Estimates, from a fitted model

Columns: ML-estimated band gap [eV]; ML-estimated formation enthalpy [eV/atom]; ML-estimated heat conductivity [W m⁻¹ K⁻¹]
tetragonal YbV₂FeO₈ [I4₁/amd] 2.7, -2.6, 3.1
Cs₃CrTe₃ 1.4, -1.0, 0.60
Sn₀.₉Sb₀.₁Te₂ 0.47, -0.21, 0.74
Rb₂PdSn₂ 0.9, -0.41, 0.8
LaSbS₂I₂ 2.1, -1.2, 0.58
KSbS2O6.4I1.6 3.4, -1.4, 1.2
Ba₃V₂(TeO₄)₄ 3.1, -2.1, 1.2
GaAs0.06P0.94 2.2, -0.51, 37
AgCaSe3Y 2.2, -1.7, 1.1
KB₅MgO₉ 5.9, -2.7, 3.8
GaAs₀.₆₃Sb₀.₃₇ 0.8, -0.33, 13
KMn₀.₈₅Ru₀.₁₅H₃ 2.2, -0.25, 2.7
Ca3Ge0.4OSi0.6 0.8, -1.7, 1.4
Tl₄CuI₆ 2.2, -0.55, 0.30
CdO₄Sc₂ 4.6, -3.2, 7.2
Sb8Se9Te3 0.51, -0.24, 0.77
Na₀.₉₆K₀.₀₄ClO₃ 7.7, -0.76, 1.7
Ba₂H₈IrS₈ 2.3, -0.75, 1.0
CsPbI2.68Br0.32 1.9, -1.1, 0.23
Mg₃Sb₁.₇Bi₀.₃ 0.48, -0.47, 1.3
LaAlTl₃FeO₉ 1.9, -1.9, 1.9
Ag6AsSe5Br 1.0, -0.18, 0.21
CuGa₀.₆In₀.₄S₂ 2.0, -0.68, 3.6
Ni₀.₄₅Co₀.₅₅Cr₂O₄ 2.6, -2.1, 6.0